Surrogate-model predictions

monoclinic HfO2, N on O's site next to a vacancy of O
functional: surrogate HSE06
binding energy (positive if they attract) (Fermi level at mid-gap): 0.85 eV